Values estimated by a neural network for known or invented materials (not first-principles results):

Within ML-r2SCAN+rVV10 with HSE06 band edges, Co(0001) on BaF2(111) (fluorite structure) is found to have an E_c − E_F at the interface of 3.29 eV.
Within ML-r2SCAN+rVV10 with HSE06 band edges, TiAl(101) on Zr-terminated CaZrO3(010) (orthorhombic perovskite type) is found to have an E_c − E_F at the interface of 1.56 eV.
Within ML-r2SCAN+rVV10 with HSE06 band edges, Au(001) on NaF(110) (rock salt type) is found to have an E_c − E_F at the interface of 4.48 eV.
Pb(001) on TiO2(110) (brookite structure) was studied in ML-r2SCAN+rVV10 with HSE06 band edges, where its E_c − E_F at the interface equals 0.44 eV.
Within ML-r2SCAN+rVV10 with HSE06 band edges, Zn(0001) on La2SiO5(100) (X1 oxyorthosilicate type) is found to have an E_c − E_F at the interface of 2.53 eV.
Pb(111) on LaGaO3(120) (orthorhombic perovskite type) was studied in ML-r2SCAN+rVV10 with HSE06 band edges, where its E_c − E_F at the interface equals 2.10 eV.
Bi(0001) on Bi2O3(−101) (bismite type) was studied in ML-r2SCAN+rVV10 with HSE06 band edges, where its E_c − E_F at the interface equals 1.67 eV.
Co(0001) on LaScO3(001) (orthorhombic perovskite type) was studied in ML-r2SCAN+rVV10 with HSE06 band edges, where its E_c − E_F at the interface equals 2.25 eV.
Ag(001) on Ta3N5(011) (pseudobrookite type) was studied in ML-r2SCAN+rVV10 with HSE06 band edges, where its E_c − E_F at the interface equals 0.03 eV.
Within ML-r2SCAN+rVV10 with HSE06 band edges, Co(0001) on LaAlO3(10−10) (rhombohedral perovskite structure) is found to have an E_c − E_F at the interface of 1.91 eV.
Within ML-r2SCAN+rVV10 with HSE06 band edges, CuPd(110) on Al2O3(01−12) (corundum structure) is found to have an E_c − E_F at the interface of 4.45 eV.
Zn(0001) on NaTaO3(001) (orthorhombic perovskite type) was studied in ML-r2SCAN+rVV10 with HSE06 band edges, where its E_c − E_F at the interface equals 0.13 eV.
Within ML-r2SCAN+rVV10 with HSE06 band edges, Mo(110) on YAlO3(001) (orthorhombic perovskite type) is found to have an E_c − E_F at the interface of 3.03 eV.
Within ML-r2SCAN+rVV10 with HSE06 band edges, Nb(110) on CeO2(111) (fluorite type) is found to have an E_c − E_F at the interface of 0.67 eV.
Co(0001) on KMgF3(110) (cubic perovskite type) was studied in ML-r2SCAN+rVV10 with HSE06 band edges, where its E_c − E_F at the interface equals 3.45 eV.
Within ML-r2SCAN+rVV10 with HSE06 band edges, CuPd(110) on PbF2(110) (fluorite structure) is found to have an E_c − E_F at the interface of 2.74 eV.
Pt(111) on KMgF3(110) (cubic perovskite type) was studied in ML-r2SCAN+rVV10 with HSE06 band edges, where its E_c − E_F at the interface equals 4.47 eV.
Na(110) on Sn-terminated CaSnO3(010) (orthorhombic perovskite type) was studied in ML-r2SCAN+rVV10 with HSE06 band edges, where its E_c − E_F at the interface equals 0.34 eV.
Within ML-r2SCAN+rVV10 with HSE06 band edges, Sc(0001) on AlF3(10−10) (rhombohedral trifluoride type) is found to have an E_c − E_F at the interface of 2.91 eV.
Cu(001) on SiO2(110) (rutile structure) was studied in ML-r2SCAN+rVV10 with HSE06 band edges, where its E_c − E_F at the interface equals 3.46 eV.
Within ML-r2SCAN+rVV10 with HSE06 band edges, Rh(111) on LaAlO3(10−14) (rhombohedral perovskite structure) is found to have an E_c − E_F at the interface of 2.04 eV.
Rh(001) on K-terminated KMgF3(001) (cubic perovskite type) was studied in ML-r2SCAN+rVV10 with HSE06 band edges, where its E_c − E_F at the interface equals 5.71 eV.
Within ML-r2SCAN+rVV10 with HSE06 band edges, Co(0001) on CdF2(110) (fluorite type) is found to have an E_c − E_F at the interface of 0.65 eV.
Within ML-r2SCAN+rVV10 with HSE06 band edges, Pt3Sn(111) on CaMoO4(001) (scheelite type) is found to have an E_c − E_F at the interface of 0.94 eV.